Estimates, from a fitted model

Near room temperature, the ML-estimated ionization energy IE of MgZn2As2 is 5.1 eV.